Estimates, from a fitted model

compound | ML-estimated fundamental band gap [eV]
EuCu2SiS3.6Se0.4 (P3_121, No. 152) | 2.4
C5H10Nb4S2 | 2.4
SrAg1.5Li0.5O2 | 2.5
Pr(BS2)3 | 2.7
GdHS | 2.5
TeAuBr3 (I4/mmm, No. 139) | 1.7
Mg0.8Mn1.2SiO4 | 5.5
In0.33Ga1.67HgSe4 | 1.9
K2Co3S4 | 1.1
Y3Lu2Ga9N14 | 3.2
BaO11P2Ta2 | 4.0
K2Ti3O7 | 3.4
Ba6.7Sr0.3B3O9F5 | 5.1
ZnHg2.6Cd0.4Te2Cl4 | 2.5
Ni2SbN3 | 1.1
Ba3Cl2S4 | 2.7
Ga0.32Sb1.68Te0.3 | 0.44
Nd2Si0.9Ge0.1O5 | 5.9
LiSc0.25Pr0.75S2 | 2.7
Cd4As3 | 0.25
BiSeBr0.48Cl0.52 | 1.5
TaCu7TeO5 | 1.4
Ba3La2Mo4O16 | 2.4
Ca0.92Sn0.08Se | 3.3
Li9PrO6 (Cmcm, No. 63) | 5.7
In0.49Ga0.51N | 1.8
Sr3BN3 | 1.8
AgLuS2 | 2.6
HoTlS2 | 2.0
BaCuOF | 3.1
P-3m1 Hf0.1Zr0.9S2 | 1.8
NaEuSnSe4 | 1.3